Properties predicted by machine learning for real and hypothetical materials:

According to ML-r2SCAN+rVV10 with HSE06 band edges, cubic BaS(100)/rhombohedral KTbS2(10-11) (remark: 4f levels left out) has a valence band offset ΔEv (positive if lower in the substrate) of 0.62 eV.
At the ML-r2SCAN+rVV10 with HSE06 band edges level, cubic ZnSe(110)/monoclinic LuNbO4(010) shows a valence band offset ΔEv (positive if lower in the substrate) of 2.89 eV.